Formula  Space group  System  Method  Remark  Result
Al  -  dilute solid solution of titanium  ML-r2SCAN  -  heat of solution from its element -1.2 eV
ZnO(0001)–OsO$_{2}$ interface  -  -  ML-r²SCAN with HSE06 band edges  this method failed a lab check  electron barrier 1.0 eV
Ba8Li12Mg6Al3Sn7  Cmcm  -  ML-r2SCAN  -  resistivity at 300 K 98 μΩ cm
amorphous Si6Te8Se86  -  -  ML-r²SCAN+rVV10  a learned potential made the glass  density 4.2 g/cm³
MnZnS$_{2}$(11$\bar{2}$0) slab  R3m  -  an ML model of the study of adsorption in HSE06 (starting from r²SCAN+rVV10's structures)  -  adsorption energy of CO by HSE06 -0.4 eV
LaMg$_{6}$Zn$_{4}$(10$\bar{1}$3) slab  P$\bar{6}$m2  -  ML-r2SCAN  -  surface energy 1.0 J/m²
Ag$_{3}$Bi$_{2}$Sb$_{4}$(11$\bar{2}$0) slab  P$\bar{6}$m2  -  ML-r2SCAN  -  work function 4.3 eV
a-Ca$_{4}$Ag$_{3}$Te$_{93}$  -  -  ML-r²SCAN with HSE06's shift  a learned potential made the glass; this method failed a lab check  estimated Tauc gap 0.4 eV
TaSc$_{2}$Cr$_{5}$  Pca2$_{1}$  -  ML-r2SCAN  -  shear modulus 48 GPa
La2Sc3Cu2B3O14  P42/m  -  ML-r²SCAN+U and HSE06  -  electronic permittivity 4.0
cubic RbCaF$_{3}$(100)/orthorhombic BaZnOS(010) junction  -  -  ML-r²SCAN+rVV10  this method failed a lab check  work of separation 0.5 J/m²
Cs$_{2}$SbH  Pnma  -  ML-r²SCAN+rVV10  -  hole mass 2.3 m_e